Rough figures, taken from calculations and perturbed at random.

The approximate r2SCAN with HSE06 band edges data give the p-type SBH for the 3C-SiC(100)–Tb interface (remark: this method failed its lab check; 4f levels left out) as about 1.95 eV.
The p-type SBH for the crystalline Ti3TaN4–a-HfO2 interface (remark: a learned potential made the glass; doubtful), according to approximate r2SCAN with HSE06 band edges, is 4.45 eV.
The short answer is that the approximate r2SCAN+rVV10 with HSE06 band edges p-type SBH for monoclinic Nb6C5(110) deposited on rhombohedral Bi2Se3(0001) (remark: this method failed a lab check: a barrier's change between two metals on one substrate) is about 0.86 eV.
When the NbPt–a-SiO2 interface (remark: a learned potential made the glass; doubtful) is treated with approximate r2SCAN with HSE06 band edges, the p-type SBH is 4.91 eV.
We consider Pt7Cu on AlGaN2(0001) (remark: this method failed its lab check), for which the approximate r2SCAN with HSE06 band edges p-type SBH is about 1.3 eV.
With approximate r2SCAN with HSE06 band edges, the p-type SBH for the crystalline Ta3Ni–a-ZrO2 interface, with 2 interfacial O atoms per nm² (remark: a learned potential made the glass; doubtful) is 4.46 eV.
Checked the approximate r2SCAN with HSE06 band edges p-type SBH for the crystalline TiYC2–a-ZrO2 interface (remark: a learned potential made the glass; doubtful) and got 4.79 eV.
For the Ga2AsSb(001)–YTe interface (remark: this method failed its lab check), approximate r2SCAN with HSE06 band edges gives the p-type SBH as 0.51 eV.
System: the largely disordered Lu–a-Al2O3 interface, with 7 interfacial O atoms per nm² (remark: a learned potential made the glass; doubtful); functional: approximate r2SCAN with HSE06 band edges; p-type SBH: 5.37 eV.
In the case of crystalline AlTi on amorphous HfO2 (remark: a learned potential made the glass; doubtful), the p-type SBH from approximate r2SCAN with HSE06 band edges is about 4.19 eV.
Entry for ErGa3 on 6H-SiC(0001) (remark: this method failed its lab check; 4f levels left out): approximate r2SCAN with HSE06 band edges p-type SBH = about 1.2 eV.
Property: valence band offset (barrier for holes); system: a-AlTaO4 in contact with Ge7Sn (remark: a learned potential made the glass; this method failed its lab check); approximate r2SCAN with hybrid band edges value: 3.9 eV.
